Estimated by a model fitted to DFT

Formula	Theory	Remark	Work of separation [J/m²]
Ni2In3(0001) with a Bi3Se4(0001) overlayer	surrogate r2SCAN+rVV10	-	0.6
Na2PtO2(011) with a thulium(10-10) overlayer	surrogate r2SCAN+rVV10	this method failed a lab check: work of separation	1.3
Al5C3N(0001) with an yttrium hexaboride (111) overlayer	surrogate r2SCAN+rVV10	this method failed a lab check: work of separation	1.2
P21 HfZrO4(001) [ferroelectric hafnia (100)] on I-42m Zr3GeO8(001)	surrogate r2SCAN+rVV10	-	3.4
AlB2-type yttrium disilicide (10-11) with a Ru5Si3(010) overlayer	surrogate r2SCAN+rVV10	-	3.6
film of platinum(001) on zinc oxide (11−20)	surrogate r2SCAN+rVV10	this method failed a lab check: a work of adhesion's change between two substrates	1.7
Mo3Te4(01-12) with a Nb5Se4(100) overlayer	surrogate r2SCAN+rVV10	-	1.1
P21/m ZrTe3(001) on Pbam Bi2Al4O9(010)	surrogate r2SCAN+rVV10	this method failed a lab check: work of separation	0.2
I4/mmm TiAl3(001) on I41/a CaZnF4(101)	surrogate r2SCAN+rVV10	this method failed a lab check: work of separation	1.6
magnesium dititanate (110) with a platinum(111) overlayer	surrogate r2SCAN+rVV10	this method failed a lab check: work of separation	1.2
P63/mmc Co(10-10) on Fd-3m Si(111)	surrogate r2SCAN+rVV10	this method failed a lab check: work of separation	3.6
gallium arsenate (01-12) with a beryllium selenide (110) overlayer	surrogate r2SCAN+rVV10	-	1.2
germanium difluoride (100) with a Mg2NF(100) overlayer	surrogate r2SCAN+rVV10	-	1.3
Ni3Sn4(100) with a scandium antimonide (100) overlayer	surrogate r2SCAN+rVV10	-	1.9
film of tin(100) on lanthanum scandate (010)	surrogate r2SCAN+rVV10	this method failed a lab check: a work of adhesion's change between two substrates	1.1
zinc oxide (10-10) with a barium ditelluride (112) overlayer	surrogate r2SCAN+rVV10	-	1